Properties predicted by machine learning for real and hypothetical materials (not first-principles results)

MgPb6SeO10 [C2221, no. 20] | ML-r2SCAN shifted to the HSE06 gap | refractive index at 589 nm (along c) 2.34
AgThAsO [R-3c, no. 167] | ML-r2SCAN meta-GGA | Young's modulus 138 GPa